Estimates, from a fitted model

Columns: ML-estimated resistivity ρ [μΩ cm]; ML-estimated bulk modulus [GPa]; ML-estimated thermal conductivity κ [W/(m K)]; ML-estimated Debye temperature [K]
cubic Ga2SnW [Fm-3m, #225]: 62, 118, 15, 254
Nb2Ge2Pd0.5Ru2.5: 175, 219, 5.0, 349
FeSi2Yb: 190, 119, 4.2, 355
Li(NiSe)2: 122, 56, 8, 236
ZrF0.098H1.862: 47.6, 116, 22, 428
B2Fe3Lu: 97, 184, 14, 458
Ni2O2Tl: 54, 70, 13, 225
GdSb3Sn: 101, 52, 8, 188